ML estimates for materials that may not exist (not first-principles results)

an ML model of a learned potential gives amorphous Ge54Se46 a volumetric mass density of 4.67 g/cm³.
ML-r2SCAN meta-GGA gives Ru in dilute solid solution in Ir (space group #225) a dissolution energy from the elemental solute of -0.16 eV.
ML-r2SCAN+rVV10 gives a TaC(100) contact to single-layer antimonene an ideal work of separation (unrelaxed) of 0.86 J/m^2.
ML-r2SCAN meta-GGA predicts that an amorphous SiO2/HfO2 gate stack with 75% Sr–25% Ga oxide dipole layer (remark: a learned potential made the glass; this method failed a lab check; the HfO2 is largely crystalline) has a Vth change of -0.889 V.
ML-r2SCAN meta-GGA predicts that LaY2Mo3N9 (space group #81) has a high-frequency dielectric constant of 8.4.
ML-HSE06 + SOC predicts that In0.9375Ga0.0625As/Zn0.25Mg0.75Se on InAs(001) (remark: this method failed a lab check) has an E_v(In0.9375Ga0.0625As) - E_v(Zn0.25Mg0.75Se) of 1.35 eV.
ML-DFT (PBEsol) gives a (01-11) slab of ZrCrTc (space group #156) a surface energy per unit area of 2.56 J/m^2.
ML-r2SCAN+rVV10 predicts that monolayer ZrSe2 on TiC(100) has an ideal work of separation (unrelaxed) of 0.54 J/m^2.
ML-r2SCAN+U and HSE06 predicts that Ti5O9 (space group #1) has a static ε_r of 36.3.
ML-r2SCAN+rVV10 with HSE06 band edges predicts that cubic PbS(100) with a C15 NdMg2(100) overlayer (remark: this method failed a lab check; 4f levels left out) has a Φ_Bn of -0.03 eV.
ML-r2SCAN+rVV10 predicts that BL NiGa2S4 (remark: this method failed a lab check) has a W_sep of 0.271 J/m^2.
ML-r2SCAN meta-GGA predicts that a (0001) slab of ZnGeO3 (space group #148) (from the bulk band edges) has an E_vac − E_VBM of 6.74 eV.
ML-r2SCAN+rVV10 gives CuHfH2Cl8 (space group #2) a conduction-band effective mass of 20.0 mₑ.
ML-r2SCAN meta-GGA predicts that CoNi3Mo24As4 (space group #194) has an E_form of -0.06 eV per atom.
ML-r2SCAN meta-GGA gives TiNbRu (space group #63) an E_form of -0.47 eV per atom.
ML-r2SCAN+rVV10 predicts that the L12 NbIr3(111)/tetragonal FeNi(101) interface (remark: this method failed a lab check) has an ideal work of separation of 5.29 J/m^2.
ML-r2SCAN meta-GGA gives the (100) surface of Ca2Sn (space group Fm-3m) an E_vac − E_VBM of 2.95 eV.
ML-r2SCAN with HSE06 band edges gives a germanium-on-zinc antisite (Ge_Zn) in Zn2Ge2AsN3 (space group #5) (remark: further charges may be stable) a (+1/0) level relative to the valence band maximum of 1.84 eV.
ML-r2SCAN meta-GGA predicts that Y6Al2C (space group Fm-3m) (remark: without LO-TO splitting) has a maximum zone-center phonon frequency (no LO-TO splitting) of 421 cm⁻¹.
ML-r2SCAN meta-GGA predicts that a (10-2) slab of Rh7Ga3 (space group #11) has a surface energy per unit area of 1.92 J/m^2.
ML-r2SCAN+rVV10 with HSE06 band edges predicts that MgGa2O4(001) with a Pd(001) overlayer has a Φ_Bn of 1.99 eV.
ML-HSE06 hybrid DFT predicts that C6H20CoN2O12 (space group #2) has a predicted E_g of 4.50 eV.
ML-r2SCAN+rVV10 predicts that In4CuAg3Se8 (space group I-4) (temperature: 300) has a κ_L (avg., isotopically pure, 300 K, r2SCAN-BTE) of 0.83 W/m·K.
ML-r2SCAN+rVV10 predicts that YSi(010) with a Ru(0001) overlayer (remark: this method failed a lab check) has an ideal work of separation of 3.14 J/m^2.